At the ML-r2SCAN+rVV10 with HSE06 band edges level, I on S's site in BaZrS3 in Pnma (in the growth that favours it most) (remark: further charges may be stable) shows a formation energy with Fermi level in mid gap of 0.24 eV.

At the ML-r2SCAN with HSE06 band edges level, a N dopant on a S site in ruthenium disulfide in Pa-3, no. 205 (in the growth that favours it most) (remark: further charges may be stable) shows a formation energy with Fermi level in mid gap of 3.14 eV.

According to ML-r2SCAN with HSE06 band edges, the Sr vacancy in Mg5SrAs4 in P-3m1, no. 164 (in the growth that favours it most) (remark: further charges may be stable) has a formation energy with Fermi level in mid gap of 0.56 eV.

At the ML-r2SCAN with HSE06 band edges level, a Pr dopant on a Sb site in Au3Y3Sb4 in I-43d, no. 220 (in the growth that favours it most) (remark: further charges may be stable) shows a formation energy with Fermi level in mid gap of 3.18 eV.